- Mn₃V₉Ga₂Co₂ intermetallic in I4mm, tetragonal, (1 0 0) slab: ML-BEEF-vdW, on RPBE's structures H adsorption energy (BEEF-vdW) -0.85 eV
- La3GaO6 in Cmc21, (110) surface: ML-RPBE DFT (RPBE) adsorption energy for S* 0.20 eV
- Ir₄Zn₃Al intermetallic in Im3̄m, cubic, (1 1 0) slab: ML-RPBE adsorption energy of CO calculated with the RPBE functional -2.09 eV
- Be₂Ni₂Pt intermetallic in Immm, orthorhombic, (0 1 1) slab: ML-DFT (r2SCAN) H₂O adsorption energy (r2SCAN) -0.82 eV
- (0001)-oriented Zr₅Sc₅NbReN₁₂ surface in R3̄m, rhombohedral: ML-DFT (r2SCAN) adsorption energy E_ads of F at the r2SCAN level -1.75 eV
- Cr3SnC in Cmcm, (010) surface: an ML model of the study of adsorption in HSE06+D4 (starting from r²SCAN's structures) E_ads of CO (HSE06+D4) -2.07 eV
- Fe2Bi in P4/nmm, (103) surface: ML-RPBE DFT (RPBE) adsorption energy for N* 0.09 eV
- scandium gold silicide (ScAuSi) in P6̄m2, hexagonal, (101̄0) slab: ML-RPBE adsorption energy of OH calculated with the RPBE functional -1.91 eV
- niobium cobalt nitride (Nb₄CoN₂) in Cmcm, orthorhombic, (0 1 0) slab: ML-DFT (r2SCAN) adsorption energy E_ads of O at the r2SCAN level -2.49 eV
- NiIr3 in Cmcm, (001) surface: an ML model of the study of adsorption in HSE06 (starting from r²SCAN's structures) Cl adsorption energy (HSE06) -1.10 eV
- LuZr2TiRu4 in R-3m, (0001) surface: an ML model of the study of adsorption in HSE06 (starting from r²SCAN's structures) H adsorption energy (HSE06) -0.98 eV
- NdPt₂In₇ intermetallic in I4/mmm, tetragonal, (1 1 2) slab: ML-BEEF-vdW, on RPBE's structures S adsorption energy (BEEF-vdW) -1.24 eV
- yttrium gold selenide (YAuSe₂) in Cm, monoclinic, (0 1 0) slab: ML-RPBE DFT (RPBE) adsorption energy for O* 0.49 eV
- TaGa₆ intermetallic in P4/nbm, tetragonal, (2 0 1) slab: an ML model of the study of adsorption in HSE06+D4 (starting from r²SCAN+rVV10's structures) adsorption energy ΔE_H calculated with HSE06+D4 -0.49 eV
- Y₂Pd₅Ga₁₂ intermetallic in R3̄m, rhombohedral, (202̄5) slab: ML-DFT (r2SCAN) adsorption energy E_ads of H at the r2SCAN level -0.29 eV
- scandium carbide (Sc₅C₂) in R3̄m, rhombohedral, (0001) slab: ML-RPBE DFT (RPBE) adsorption energy for H* -1.13 eV
- nickel sulfide (NiS₆) in Cm, monoclinic, (1 0 1̄) slab: ML-RPBE DFT (RPBE) adsorption energy for H* 0.27 eV
- Ga3Ni2IrPd6 in Pnma, (001) surface: ML-RPBE DFT (RPBE) adsorption energy for N* 0.62 eV
- Ni₃Pd₂Cu intermetallic in P4/mmm, tetragonal, (1 1 0) slab: an ML model of the study of adsorption in HSE06 (starting from r²SCAN's structures) S adsorption energy (HSE06) -2.00 eV
- yttrium osmium boride (YOs₂B₂) in Fddd, orthorhombic, (1 1 1) slab: ML-RPBE DFT (RPBE) adsorption energy for N* -0.98 eV
- LaMgRhSn₂ intermetallic in P4/nmm, tetragonal, (1 0 4) slab: ML-RPBE DFT (RPBE) adsorption energy for C* 2.93 eV
- platinum tantalum molybdenum nitride (Pt₂Ta₅Mo₂N₆) in R3m, rhombohedral, (0001) slab: ML-RPBE DFT (RPBE) adsorption energy for H* -0.29 eV
- ReCoLu intermetallic in Pnma, orthorhombic, (1 1 2) slab: ML-RPBE DFT (RPBE) adsorption energy for Cl* -2.18 eV
- Pd5InAs in P4/mmm, (212) surface: ML-RPBE DFT (RPBE) adsorption energy for H* -0.39 eV
- Ac2Ni2O5 in C2/c, (22-1) surface: ML-RPBE DFT (RPBE) adsorption energy for H* -0.79 eV
- gold copper silicide (AuCuSi) in P4/nmm, tetragonal, (1 1 1) slab: ML-DFT (r2SCAN) adsorption energy E_ads of H at the r2SCAN level -0.24 eV
- potassium lanthanum gold oxide (KLa₂AuO₄) in P3̄m1, trigonal, (011̄1) slab: ML-RPBE DFT (RPBE) adsorption energy for H* 0.28 eV
- Zr8Au3In in P4/mmm, (210) surface: ML-DFT (r2SCAN) OOH adsorption energy (r2SCAN) 1.50 eV
- MnCoSn₂Ru₂ intermetallic in I4mm, tetragonal, (1 0 5) slab: ML-RPBE DFT (RPBE) adsorption energy for H* -0.60 eV
- TaRu₆Ga₅ intermetallic in Cmmm, orthorhombic, (0 1 0) slab: an ML model of the study of adsorption in HSE06+D4 (starting from r²SCAN's structures) E_ads of COOH (HSE06+D4) -1.46 eV
- lanthanum aluminum silicide (LaAl₄Si₃) in R3̄m, rhombohedral, (101̄1) slab: ML-RPBE DFT (RPBE) adsorption energy for N* -0.60 eV
- (0 0 1)-oriented B₂Al surface in I4/mmm, tetragonal: ML-RPBE DFT (RPBE) adsorption energy for N* -0.86 eV